Estimated by a model fitted to DFT

| formula | method | remark | work of separation [J/m²] |
|---|---|---|---|
| B2 VTc (110) on a β-ThCl4 (100) substrate | surrogate r2SCAN+rVV10 | this method failed a lab check: work of separation | 0.48 |
| R-3c AlF3(11-20) on Pnna GeAsSe(001) | surrogate r2SCAN+rVV10 | - | 0.22 |
| emplectite BiCuS2 (001) on an orthorhombic PdSe2 (001) substrate | surrogate r2SCAN+rVV10 | - | 0.34 |
| fcc Ni (111) on a trigonal Ta2C (01-11) substrate | surrogate r2SCAN+rVV10 | - | 4.23 |